# Approximate values from a learned model for real and hypothetical materials (not first-principles results)

Q: What does ML-HSE06 hybrid DFT give for Rb3NpLu2S6 (C2/m)?
A: The predicted band gap is 2.03 eV.

Q: What does ML-PBE0 give for Mn7Mo(P2Se7)8 (P-1)?
A: The predicted band gap is 1.11 eV.

Q: What does an ML model of a learned potential give for a-Ge₁₇S₇Se₄₆Si₃₀?
A: The density is 3.43 g/cm³.

Task: estimate the ML-r2SCAN meta-GGA result for the a-ZrO₂–crystalline Y₃HfN₄ interface (remark: a learned potential made the glass).
Answer: unrelaxed work of separation 2.81 J/m²

Q: What does ML-HSE06 + spin-orbit coupling give for the junction between InₓGa₁₋ₓAs (x = 0.5) and InₓAl₁₋ₓAs (x = 0.625) (substrate: GaAs(001)) (remark: this method failed a lab check)?
A: The electron barrier from the first layer into the second is 0.30 eV.

Task: estimate the ML-r2SCAN meta-GGA result for Ba2Pt3Sn4Ge (P-4m2).
Answer: plasma frequency 3.93 eV

Q: What does ML-r2SCAN meta-GGA give for the (0001) surface of Sr2Pt3O8 (R-3m) (from the bulk band edges)?
A: The ionization potential is 2.26 eV.

Q: What does ML-r²SCAN+rVV10 give for the mercury uranium sulfide HgUS₄ (#12) (T/K = 300)?
A: The isotopically pure lattice thermal conductivity is 2.36 W/(m K).

Task: estimate the ML-r2SCAN meta-GGA result for a-Si₀.₈₃Sc₀.₁₂La₀.₀₅OxNy (N/(N+O) = 0.38) (remark: a learned potential made the glass).
Answer: predicted gap with tail states 3.15 eV

Q: What does ML-r²SCAN+rVV10 give for a-Ba₀.₃₆Si₀.₃₄B₀.₂₃Ga₀.₀₇O₁.₄₉ (remark: a learned potential made the glass)?
A: The formation energy is -2.97 eV/atom.

Q: What does ML-r²SCAN+rVV10 give for Ru(0001) on SrO-ended SrTiO3(001) (cubic perovskite structure) (remark: this method failed a lab check)?
A: The work of separation is 0.88 J/m².

Q: What does ML-r²SCAN+rVV10 give for amorphous Ta41Hf31Nb20Y8 oxide (remark: a learned potential made the glass)?
A: The Young's modulus is 102 GPa.